Compound; Space group; System; Theory; Remark; Result
β-Al1.25In0.5Ga0.25O3/β-Al0.75In0.5Ga0.75O3 on β-Al1.5In0.5O3(010); -; -; an ML model of a dielectric-dependent hybrid + SOC; this method failed a lab check; valence band step from β-Al0.75In0.5Ga0.75O3 to β-Al1.25In0.5Ga0.25O3 -0.2 eV
Au3Pt on a hafnium oxide substrate, interfacial oxygen 2 nm⁻²; -; -; ML-r2SCAN meta-GGA; "a learned potential made the glass; this method failed a lab check"; metal gate effective work function 5.8 eV
C8H12Br4Se; Pn-3m, cubic; at 300 K; ML-r2SCAN+rVV10; -; lattice thermal conductivity without isotope scattering 0.9 W m-1 K-1
KLaFe4Co2; Amm2, orthorhombic; -; ML-r2SCAN meta-GGA; -; estimated bandgap energy 0.0 eV
Hf5Ga3 contact on beryllium telluride (001); -; -; ML-r2SCAN with HSE06 band edges; this method failed a lab check; n-type SBH 1.7 eV
Ba3AlBi3; Cmce; -; ML-HSE06 hybrid DFT; -; high-frequency relative permittivity 10
Mg12Zn3ReTe16; I-43m, cubic; (110) surface; ML-r2SCAN+rVV10; -; surface energy σ 0.5 J/m^2
CsSmTe2; R-3m, rhombohedral; at 300 K; ML-r2SCAN+rVV10; -; lattice thermal conductivity without isotope scattering 2.2 W m-1 K-1